Values estimated by a neural network for materials that may not exist (not calculations)

Q: What does ML-r²SCAN give for AlGaP2 [P-4m2]?
A: The electronic dielectric constant is 8.4.

Task: estimate the ML-r²SCAN result for the (-111) surface of La5Y3Sn6 [P1].
Answer: surface energy per unit area 0.96 J/m2